Approximate values from a learned model for known or invented materials

[ML-r²SCAN] K2TiO2S (space group P-3c1) (remark: without LO-TO splitting): maximum zone-center phonon frequency (no LO-TO splitting) = 784 cm^-1
[ML-r²SCAN] tetragonal Mn5Se4 (space group I4/m) (remark: without LO-TO splitting): maximum zone-center phonon frequency (no LO-TO splitting) = 227 cm^-1
[ML-r2SCAN+rVV10] La2ZrTe5 (space group Pnma) (remark: without LO-TO splitting): maximum zone-center phonon frequency (no LO-TO splitting) = 187 cm^-1
[ML-r²SCAN] CuPPt (space group Fddd) (remark: without LO-TO splitting): maximum zone-center phonon frequency (no LO-TO splitting) = 399 cm^-1
[ML-r²SCAN] triclinic RbAc(SO4)2 (space group P-1) (remark: without LO-TO splitting): maximum zone-center phonon frequency (no LO-TO splitting) = 1209 cm^-1
[ML-r²SCAN] tetragonal ErAsO4 (space group I4_1/a) (remark: without LO-TO splitting): maximum zone-center phonon frequency (no LO-TO splitting) = 833 cm^-1
[ML-r2SCAN+rVV10] monoclinic Cs4RbSnP3 (space group P2_1/c) (remark: without LO-TO splitting): maximum zone-center phonon frequency (no LO-TO splitting) = 316 cm^-1
[ML-r2SCAN+U] SrZnSi2O6 (space group C2/c) (remark: without LO-TO splitting): maximum zone-center phonon frequency (no LO-TO splitting) = 1040 cm^-1
[ML-r2SCAN+rVV10] tetragonal Ga2Ge4As6Se11 (space group P4_12_12) (remark: without LO-TO splitting): maximum zone-center phonon frequency (no LO-TO splitting) = 292 cm^-1
[ML-r2SCAN+U] orthorhombic Co2Mo2Te2O13 (space group Pmmm) (remark: without LO-TO splitting): maximum zone-center phonon frequency (no LO-TO splitting) = 977 cm^-1
[ML-r2SCAN+rVV10] cubic Na7Al7ZnCd7Te21Se (space group Fm-3m) (remark: without LO-TO splitting): maximum zone-center phonon frequency (no LO-TO splitting) = 352 cm^-1
[ML-r2SCAN+U] KCu(SO4)2·H2O (space group P21/m) (remark: without LO-TO splitting): maximum zone-center phonon frequency (no LO-TO splitting) = 3625 cm^-1
[ML-HSE06] orthorhombic Zr12Sn3TcO32 (space group Fmm2) (remark: without LO-TO splitting): maximum zone-center phonon frequency (no LO-TO splitting) = 787 cm^-1
[ML-HSE06] trigonal Sr5Nb4O15 (space group P-3m1) (remark: without LO-TO splitting): maximum zone-center phonon frequency (no LO-TO splitting) = 889 cm^-1
[ML-r²SCAN] monoclinic Li3Pr3TaAlO10 (space group C2/c) (remark: without LO-TO splitting): maximum zone-center phonon frequency (no LO-TO splitting) = 816 cm^-1
[ML-r²SCAN] rhombohedral Ba3LaRhO6 (space group R-3c) (remark: without LO-TO splitting): maximum zone-center phonon frequency (no LO-TO splitting) = 523 cm^-1
[ML-r2SCAN+rVV10] Ba3Tl2F8 (space group R-3) (remark: without LO-TO splitting): maximum zone-center phonon frequency (no LO-TO splitting) = 323 cm^-1
[ML-r²SCAN] La3PtO6 (space group R-3) (remark: without LO-TO splitting): maximum zone-center phonon frequency (no LO-TO splitting) = 590 cm^-1
[ML-r²SCAN] orthorhombic ZnGa2GeN4 (space group Pmn2_1) (remark: without LO-TO splitting): maximum zone-center phonon frequency (no LO-TO splitting) = 742 cm^-1
[ML-r²SCAN] orthorhombic MgNiF4 (space group Pnc2) (remark: without LO-TO splitting): maximum zone-center phonon frequency (no LO-TO splitting) = 546 cm^-1
[ML-r²SCAN] CuPS (space group P6422) (remark: without LO-TO splitting): maximum zone-center phonon frequency (no LO-TO splitting) = 474 cm^-1
[ML-r²SCAN] rhombohedral Ce2Tm6TlCrS14 (space group R-3m) (remark: without LO-TO splitting): maximum zone-center phonon frequency (no LO-TO splitting) = 342 cm^-1
[ML-r²SCAN] triclinic SrPC2NO2 (space group P-1) (remark: without LO-TO splitting): maximum zone-center phonon frequency (no LO-TO splitting) = 2006 cm^-1
[ML-r2SCAN+rVV10] orthorhombic UO2Br (space group Cmcm) (remark: without LO-TO splitting): maximum zone-center phonon frequency (no LO-TO splitting) = 644 cm^-1